Estimated by a model fitted to DFT

Q: What does ML-HSE06 give for a P atom occupying a N site next to an O atom at an interstitial site in wurtzite GaN?
A: The binding energy of the -2 complex is 0.18 eV.

Q: What does surrogate HSE06 give for B on Hf's site next to interstitial Fe in ferroelectric orthorhombic HfO2 (remark: shallow levels aren't counted)?
A: The depth of the -4/-5 level below the CBM is 0.2 eV.

Task: estimate the ML-estimated HSE06 result for Si on Al's site next to interstitial N in theta-Al2O3 (C2/m).
Answer: binding energy (positive if they attract) (Si_Al(+1) + N_i(0) → Si_Al–N_i(+1)) 0.15 eV